crystal & space group & system & functional & remark & result \\
\hline
cobalt(111) [Fm$\bar{3}$m]/tantalum carbide (100) [Fm$\bar{3}$m] stack & - & - & ML-r2SCAN+rVV10 & this method failed a lab check & W$_{sep}$ 3.19 J/m^2 \\
ErPO4 & I41/amd & Mn on Er's site & ML-HSE06 & further charges may be stable; 4f levels left out & charge-state transition level (+1/0) referenced to the VBM 0.15 eV \\
interface of Hg$_{0.0625}$Cd$_{0.1875}$Mg$_{0.75}$Se with Al$_{0.125}$Ga$_{0.875}$Sb grown on InP(001) & - & - & ML-HSE06+SOC & this method failed a lab check & E$_c$(Al$_{0.125}$Ga$_{0.875}$Sb) - E$_c$(Hg$_{0.0625}$Cd$_{0.1875}$Mg$_{0.75}$Se) 0.35 eV \\
Ti$_3$InN(111) [Pm$\bar{3}$m]/nickel fluoride (101) [P4$_2$/mnm] stack & - & - & ML-r2SCAN+rVV10 & this method failed a lab check & W$_{sep}$ 2.45 J/m^2 \\
ZnGaAlS$_4$ & I$\bar{4}$ & at 300 K & ML-r²SCAN & - & lattice thermal conductivity κ$_l$ in the absence of isotopic disorder 14.0 W/(m K) \\
Ag$_2$CaGaF$_7$ & Imma & - & ML-HSE06 & - & optical permittivity ε$_{opt}$ 2.32 \\
Ti$_9$Te$_2$ & Pbam & - & ML-PBEsol+SOC & - & electron-phonon resistivity at 300 K 242 μΩ-cm \\
amorphous Si$_{29.9}$Y$_{4.1}$O$_{66}$ & - & - & an ML model of a learned potential & - & dens. 2.49 g/cm^3 \\
amorphous Hf45Si22Ti20Al13 oxide & - & - & ML-r2SCAN with HSE06's shift & a learned potential made the glass; this method failed a lab check & estimated Tauc gap energy E$_T$ 4.40 eV \\
amorphous GaGeSbS (atomic ratio Ga:Ge:Sb:S = 10:27:5:58) & - & - & ML-r2SCAN+D3 & a learned potential made the glass & estimated band gap excluding tail states 1.97 eV \\
AgGa2AsS2 & I-4m2 & C on As's site & ML-HSE06 & further charges may be stable & charge-state transition level (0/−1) referenced to the VBM 0.08 eV \\
Zr$_9$S$_2$(001) [I4$_1$/amd]/cadmium selenide (11$\bar{2}$0) [P6$_3$mc] contact & - & - & ML-r2SCAN+rVV10 with HSE06 band edges & this method failed a lab check & n-type SBH -0.25 eV \\
R-3m As(0001) on Fm-3m TiC(100) & - & - & ML-r2SCAN+rVV10 & this method failed a lab check & W$_{sep}$ 0.72 J/m^2 \\
Cs$_2$CaSnS$_4$ & I$\bar{4}$2m & - & ML-r2SCAN+rVV10 & - & formation enthalpy -1.43 eV per atom \\
Rb$_2$AgNbS$_4$ & Fddd & substitutional samarium on the silver site & ML-r2SCAN+rVV10 with HSE06 band edges & further charges may be stable; 4f levels left out & charge-state transition level (+1/0) referenced to the VBM 1.98 eV \\
RbTl$_2$InCl$_6$ & R$\bar{3}$ & - & ML-HSE06 & - & estimated VBM–CBM gap 4.72 eV \\
GaSnTaO$_6$ & P$\bar{3}$1c & substitutional molybdenum on the tantalum site & ML-DD-RSH-CAM & further charges may be stable & charge-state transition level (0/−1) referenced to the VBM 4.09 eV \\
monolayer HfSe2 on Bi(01-12) & - & - & ML-r2SCAN+rVV10 with HSE06 band edges & this method failed a lab check & n-type SBH 0.22 eV \\
LaGaN$_2$ & P$\bar{1}$ & - & ML-HSE06 & - & optical permittivity ε$_{opt}$ 6.47 \\
Fm-3m CoSi2(110) on P4/nmm LaOF(101) & - & - & ML-r2SCAN+rVV10 & this method failed a lab check & W$_{sep}$ 1.10 J/m^2 \\
amorphous SiO2/HfO2 with an oxide layer of 75% Be and 25% Sn & - & - & ML-r²SCAN & a learned potential made the glass; this method failed a lab check; the HfO2 is largely crystalline & change in threshold voltage 0.064 V \\
Ga(010) on HfO2(−111) (baddeleyite structure) & - & - & ML-r2SCAN+rVV10 with HSE06 band edges & - & n-type SBH 1.88 eV \\
Pd$_8$Rh(211) slab & I4/mmm & - & ML-r²SCAN & - & electron work function 4.78 eV \\
SrGa$_2$Ag$_3$Rh & P2$_1$3 & - & ML-PBEsol+SOC & - & electron-phonon resistivity at 300 K 51 μΩ-cm \\